Surrogate-model predictions

| formula | theory | remark | work of separation W_sep [J m⁻²] |
|---|---|---|---|
| film of cubic trivanadium silicide (110) on rhombohedral bismuth (01-12) | surrogate r2SCAN+rVV10 | - | 2.75 |
| film of tetragonal FeNi (001) on hexagonal yttrium disilicide (11-20) | surrogate r2SCAN+rVV10 | - | 2.91 |
| iridium (111)/ruthenium monosilicide (110) (caesium chloride structure) | surrogate r2SCAN+rVV10 | this method has passed no lab check, and failed one on pairs that react | 4.51 |
| film of monoclinic Pt3Si (10-1) on orthorhombic germanium selenide (001) | surrogate r2SCAN+rVV10 | this method failed a lab check: work of separation | 1.18 |
| Pb(001) on WB(110) (α-MoB structure) | surrogate r2SCAN+rVV10 | this method has passed no lab check, and failed one on pairs that react | 1.46 |
| Co(0001) on W2C(111) (ζ-Fe2N structure) | surrogate r2SCAN+rVV10 | this method has passed no lab check, and failed one on pairs that react | 3.89 |
| film of hexagonal tungsten mononitride (10-10) on trigonal SrZn2As2 (10-11) | surrogate r2SCAN+rVV10 | this method failed a lab check: work of separation | 0.8 |
| film of tetragonal NbPd3 (001) on rhombohedral lanthanum aluminate (01-12) | surrogate r2SCAN+rVV10 | this method failed a lab check: work of separation | 2.23 |
| film of rhombohedral KPrS2 (10-14) on rhombohedral RbTbS2 (10-14) | surrogate r2SCAN+rVV10 | - | 1.02 |
| film of cubic YMg (100) on orthorhombic calcium titanate (010) | surrogate r2SCAN+rVV10 | this method failed a lab check: work of separation | 3.61 |
| film of rhombohedral LiPb (11-20) on tetragonal copper gallium diselenide (101) | surrogate r2SCAN+rVV10 | this method failed a lab check: work of separation | 0.74 |
| I-4 Ni3P(110) on P42/mnm CrO2(110) | surrogate r2SCAN+rVV10 | - | 1.62 |